Surrogate-model predictions

estimated r2SCAN+rVV10 predicts that Fm-3m AgBr(100) on C2/c SrGa4O7(110) has a work of separation of 0.8 J/m². estimated r2SCAN+rVV10 predicts that the cubic HfC(100)/half-Heusler LiZnN(110) interface (remark: this method failed a lab check: work of separation) has a work of separation of 2.5 J/m². estimated r2SCAN+rVV10 gives the hexagonal Re(0001)/CsCl-type YbPd(111) interface a work of separation of 3.2 J/m². estimated r2SCAN+rVV10 predicts that the B2 YAg(110)/monoclinic Ga4GeO8(20-1) interface (remark: this method failed a lab check: work of separation) has a work of separation of 1.3 J/m². estimated r2SCAN+rVV10 gives the orthorhombic ScGe(010)/tetragonal Sn(101) interface a work of separation of 1.4 J/m². estimated r2SCAN+rVV10 gives Ir(001) on YVO4(110) (zircon structure) (remark: this method failed a lab check: a work of adhesion's change between two substrates) a work of separation of 1.3 J/m². estimated r2SCAN+rVV10 gives the rhombohedral Ni3S2(21-31)/CrB-type NiB(010) interface a work of separation of 1.5 J/m². estimated r2SCAN+rVV10 gives the β-Ta2N(0001)/orthorhombic Sr2Si(100) interface (remark: this method failed a lab check: work of separation) a work of separation of 1.6 J/m².